Output of a DFT surrogate for known or invented materials (not first-principles results)

ML-HSE06 predicts that the point defect O_F in F4KLa (space group P-6, hexagonal) (remark: further charges may be stable) has a transition level above valence band (0/-1) of 4.1 eV.
ML-r2SCAN+rVV10 predicts that hexagonal ScB2(10-11) grown on orthorhombic BaGeO3(001) (remark: this method failed a lab check) has a work of separation of 1.0 J/m².
ML-r2SCAN gives La4Ga4PSe10Br (space group P1) an energy of formation of -1.5 eV per atom.
ML-r2SCAN+rVV10 with HSE06 band edges predicts that P-3m1 CaZn2P2(10-11) on Fd-3m Si(110) has a valence offset (film less substrate) of 0.0 eV.
ML-r2SCAN gives YNi3/c-BN(110) an interface energy of 3.2 J/m².
ML-r2SCAN+rVV10 with HSE06 band edges gives the orthorhombic MoO3(100)/cubic LiI(110) interface a valence offset (film less substrate) of -2.8 eV.
ML-HSE06 predicts that Ag4Te4Ti (space group P-43m, cubic) has a predicted band gap of 1.8 eV.
ML-r2SCAN gives CsN2Ta (space group Fd-3m, cubic) an electronic permittivity by r2SCAN of 5.8.
ML-r2SCAN+rVV10 with HSE06 band edges predicts that a CuAu(101) coating on β-gallia-type Ga2O3(010) has an electron barrier of 1.5 eV.
ML-r2SCAN predicts that InTe2Tl (space group I4/mcm, tetragonal) has an electronic permittivity of 11.
ML-r2SCAN+rVV10 gives non-crystalline Si–C–N–H (31 at.% Si, 8 at.% C, 57 at.% N and 4 at.% H, ρ = 2.424 g/cm³) (remark: a learned potential made the glass) a formation energy of -0.9 eV/atom.
ML-r2SCAN+rVV10 gives Mg4Si5Sn2N12 (space group Pca21) a bulk modulus of 168 GPa.
ML-r2SCAN+rVV10 on a learned potential's paths gives F vacancy diffusion in Eu4F6O (space group P6_3mc, hexagonal) (ion charge: -1, path: the easiest) a migration barrier of 0.8 eV.
ML-r2SCAN gives Ba6In2O9 (space group I4/m) (at 300 K) an isotopically pure lattice thermal conductivity of 1.1 W/(m K).
ML-r2SCAN gives CSiZr2 (space group P6_3/mmc, hexagonal) a resistivity at 300 K of 24 μΩ cm.
ML-r2SCAN+rVV10 with HSE06 band edges predicts that P4/mmm MnAl(201) on R-3 NaBiO3(0001) (remark: this method failed a lab check) has an electron barrier of -0.8 eV.
ML-r2SCAN+rVV10 with HSE06 band edges predicts that Cmcm TiSi2(010) on P42/nmc Zn3P2(001) (remark: this method failed a lab check) has an electron barrier of 0.8 eV.
ML-HSE06 gives the (111) Li2O4S surface (space group Fddd, orthorhombic) (from the bulk band edges) an ionization potential of 7.5 eV.
ML-r2SCAN gives PdH on AlN(000-1) an interface energy of 0.9 J/m².
ML-r2SCAN predicts that a dilute Ir solute in Sn (space group I41/amd) has a heat of solution from its element of 0.2 eV.
ML-r2SCAN predicts that Ti5Zr3 (space group R-3m, rhombohedral) has a bulk modulus of 99 GPa.
ML-r2SCAN predicts that AlBiO5Sr2 (space group Pnma, orthorhombic) has a shear modulus of 40 GPa.
ML-HSE06 + SOC predicts that the junction between In0.25Al0.75As0.375P0.625 and GaAs0.4375P0.5625, pseudomorphic on GaP0.875Sb0.125(001) (remark: this method failed a lab check) has a hole barrier from the first layer into the second of -0.3 eV.
ML-HSE06 predicts that non-crystalline Ga0.09Ge0.09Si0.35As0.47 (remark: a learned potential made the glass) has a predicted gap without tail states of 2.0 eV.